Calculated results with some random noise added

According to approximate HSE06, the F_{i}–Ti_{Hf} pair in monoclinic HfO2 [No. 14] (remark: Ti_Hf–F_i can rearrange into a lower defect; F_i can rearrange into a lower defect) has a binding energy of the complex for Ti_{Hf}^× + F_{i}′ → (Ti_{Hf}-F_{i})′ (positive means attraction) of 0.01 eV.